According to ML-DFT (r2SCAN), a crystalline Y3Sc/amorphous HfO2 stack, with 2 interfacial O atoms per nm² (remark: a learned potential made the glass; this method failed a lab check) has a Φm,eff of 3.37 eV.
At the ML-DFT (r2SCAN) level, Sb3Al on amorphous ZrO2 (remark: a learned potential made the glass; this method failed a lab check) shows a Φm,eff of 3.95 eV.
According to ML-DFT (r2SCAN), a CoTl/amorphous HfO2 stack, with 4.5 interfacial O atoms per nm² (remark: a learned potential made the glass; this method failed a lab check) has a Φm,eff of 4.75 eV.
At the ML-DFT (r2SCAN) level, a crystalline MoTi/amorphous ZrO2 stack, with 4.5 interfacial O atoms per nm² (remark: a learned potential made the glass; this method failed a lab check) shows a Φm,eff of 3.74 eV.
According to ML-DFT (r2SCAN), crystalline Ta3TiN4 on amorphous ZrO2 with 4.5 O/nm² between them (remark: a learned potential made the glass; this method failed a lab check) has a Φm,eff of 4.41 eV.
At the ML-DFT (r2SCAN) level, a Ca3Cr/amorphous ZrO2 stack (remark: a learned potential made the glass; this method failed a lab check) shows a Φm,eff of 3.56 eV.
According to ML-DFT (r2SCAN), Be3V on amorphous Al2O3 (remark: a learned potential made the glass; this method failed a lab check) has a Φm,eff of 3.76 eV.
According to ML-DFT (r2SCAN), a Hf3Ni/amorphous SiO2 stack (remark: a learned potential made the glass; this method failed a lab check) has a Φm,eff of 3.68 eV.
According to ML-DFT (r2SCAN), a CdRu/amorphous SiO2 stack (remark: a learned potential made the glass; this method failed a lab check) has a Φm,eff of 3.75 eV.
At the ML-DFT (r2SCAN) level, Sr3Cd on amorphous Al2O3 (remark: a learned potential made the glass; this method failed a lab check) shows a Φm,eff of 3.25 eV.
According to ML-DFT (r2SCAN), a Sb3Pt/amorphous Al2O3 stack (remark: a learned potential made the glass; this method failed a lab check) has a Φm,eff of 4.73 eV.
According to ML-DFT (r2SCAN), a Ti3Zr/amorphous HfSiO4 stack (remark: a learned potential made the glass; this method failed a lab check) has a Φm,eff of 3.94 eV.
According to ML-DFT (r2SCAN), Cu3Hf on amorphous ZrO2 (remark: a learned potential made the glass; this method failed a lab check) has a Φm,eff of 3.87 eV.
At the ML-DFT (r2SCAN) level, MoSb on amorphous Al2O3 (remark: a learned potential made the glass; this method failed a lab check) shows a Φm,eff of 4.58 eV.
At the ML-DFT (r2SCAN) level, a crystalline HfRe/amorphous Al2O3 stack (remark: a learned potential made the glass; this method failed a lab check) shows a Φm,eff of 3.82 eV.
According to ML-DFT (r2SCAN), a Re3Ti/amorphous ZrO2 stack (remark: a learned potential made the glass; this method failed a lab check) has a Φm,eff of 4.01 eV.
According to ML-DFT (r2SCAN), a Nb3W/amorphous SiO2 stack (remark: a learned potential made the glass; this method failed a lab check) has a Φm,eff of 3.95 eV.
According to ML-DFT (r2SCAN), crystalline Ta3YN4 on amorphous SiO2 (remark: a learned potential made the glass; this method failed a lab check) has a Φm,eff of 3.72 eV.
According to ML-DFT (r2SCAN), a RuTa/amorphous SiO2 stack (remark: a learned potential made the glass; this method failed a lab check) has a Φm,eff of 4.14 eV.
At the ML-DFT (r2SCAN) level, an AlV/amorphous Al2O3 stack (remark: a learned potential made the glass; this method failed a lab check) shows a Φm,eff of 3.73 eV.
At the ML-DFT (r2SCAN) level, a crystalline Hf3ZrN4/amorphous ZrO2 stack (remark: a learned potential made the glass; this method failed a lab check) shows a Φm,eff of 3.46 eV.
According to ML-DFT (r2SCAN), crystalline Hf3TaN4 on amorphous Al2O3 (remark: a learned potential made the glass; this method failed a lab check) has a Φm,eff of 4.93 eV.
At the ML-DFT (r2SCAN) level, a crystalline W3Ta/amorphous Al2O3 stack (remark: a learned potential made the glass; this method failed a lab check) shows a Φm,eff of 4.24 eV.
At the ML-DFT (r2SCAN) level, an OsSi/amorphous Al2O3 stack (remark: a learned potential made the glass; this method failed a lab check) shows a Φm,eff of 4.22 eV.
According to ML-DFT (r2SCAN), a Ti3Fe/amorphous HfO2 stack, with 4.5 interfacial O atoms per nm² (remark: a learned potential made the glass; this method failed a lab check) has a Φm,eff of 3.63 eV.
At the ML-DFT (r2SCAN) level, a Nb3Ba/amorphous Al2O3 stack (remark: a learned potential made the glass; this method failed a lab check) shows a Φm,eff of 3.29 eV.
At the ML-DFT (r2SCAN) level, a crystalline TaC/amorphous Al2O3 stack (remark: a learned potential made the glass; this method failed a lab check) shows a Φm,eff of 3.80 eV.
According to ML-DFT (r2SCAN), a V3Cd/amorphous SiO2 stack (remark: a learned potential made the glass; this method failed a lab check) has a Φm,eff of 3.83 eV.
According to ML-DFT (r2SCAN), a Cd3Mg/amorphous Al2O3 stack (remark: a learned potential made the glass; this method failed a lab check) has a Φm,eff of 3.56 eV.
According to ML-DFT (r2SCAN), a W3Si/amorphous Al2O3 stack (remark: a learned potential made the glass; this method failed a lab check) has a Φm,eff of 4.15 eV.
At the ML-DFT (r2SCAN) level, a CuMo/amorphous SiO2 stack (remark: a learned potential made the glass; this method failed a lab check) shows a Φm,eff of 3.98 eV.
At the ML-DFT (r2SCAN) level, MgTi on amorphous HfO2 (remark: a learned potential made the glass; this method failed a lab check) shows a Φm,eff of 3.34 eV.